Estimated by a model fitted to DFT

[estimated HSE06] monoclinic HfO2, nearest-neighbour pair of interstitial Co and H at an interstitial site (remark: shallow levels aren't counted): position of the +2/0 level above the VBM = 3.68 eV
[ML-HSE06] germanium, Ru_Ge-Sb_Ge pair (remark: shallow levels aren't counted): charge transition level (+1/0) below the conduction band minimum = 0.05 eV
[ML-HSE06] diamond cubic Si (Fd-3m), complex of Pd at a Si site and interstitial Si (remark: shallow levels aren't counted): 0/-1 ionization level above the VBM = 0.96 eV
[estimated HSE06] Si2N2O (Cmc21), Ag on Si's site next to C on N's site (remark: shallow levels aren't counted): ε(+1/0) above the valence band maximum = 0.74 eV